ML-r²SCAN+rVV10 gives rhombohedral AlSi2AsTe6 in R3 (temperature: 300) a mean lattice thermal conductivity with one isotope of each element at 300 K by the Boltzmann equation in r2SCAN of 2.94 W/(m K).
ML-r²SCAN+rVV10 gives K6NiS4 in P63mc (at 300 K) an isotopically pure lattice thermal conductivity of 1.23 W/(m K).